BaPt(WO4)2 in C2/m | ML-HSE | optical dielectric constant: 3.56